These calculated values have been blurred a little, so none is exact

A vacant zinc site complexed with silver replacing zinc (VZn–AgZn) in zincblende ZnS in #216 was studied in approximate HSE06 (remark: Ag_Zn–v_Zn(+1) can rearrange into a lower defect; the host may rearrange around Ag_Zn–v_Zn(+1); the host may rearrange around Ag_Zn–v_Zn(0); Ag_Zn–v_Zn can rearrange into a lower defect), where its transition level above valence band (+1/0) equals -0.32 eV. Tungsten replacing hafnium complexed with strontium replacing hafnium (WHf–SrHf) in monoclinic ordered Hf$_{0.5}$Zr$_{0.5}$O$_2$ in #7 (ordered alloy structure) was studied in approximate HSE06 (remark: some electrons of Sr_Hf–W_Hf(-5) may be the host's own; Sr_Hf–W_Hf(-5) may not be converged), where its transition level above valence band (-3/-5) equals 5.12 eV. Within approximate HSE06, a vacant silicon site complexed with zirconium replacing silicon (VSi–ZrSi) in alpha-quartz SiO$_2$ (remark: a lower state of Zr_Si–v_Si(+1) may be missing; Zr_Si–v_Si can rearrange into a lower defect) is found to have a transition level above valence band (+1/0) of 1.16 eV. Oxygen replacing carbon (OC) in zincblende SiC was studied in approximate HSE06, where its transition level above valence band (+1/0) equals 1.92 eV. Within approximate HSE06, N on O's site next to interstitial H in rutile GeO2 in P42/mnm (remark: N_O–H_i(+6) can rearrange into a lower defect; N_O–H_i(+6) may not be converged; N_O–H_i(+4) may not be converged; the host may rearrange around N_O–H_i(+6)) is found to have a transition level above valence band (+6/+4) of 0.23 eV. Interstitial hydrogen complexed with rhenium replacing molybdenum ($\mathrm{H_{i}}$–$\mathrm{Re_{Mo}}$) in 2H-MoS$_2$ was studied in approximate HSE06, where its transition level above valence band (+2/0) equals 0.23 eV. Yttrium replacing hafnium (YHf) in orthorhombic HfO$_2$ in #29 was studied in approximate HSE06, where its transition level above valence band (0/-1) equals 1.27 eV. Within approximate HSE06, Mg on Ga's site next to S on O's site in β-Ga2O3 in C2/m is found to have a transition level above valence band (+1/-1) of 1.66 eV.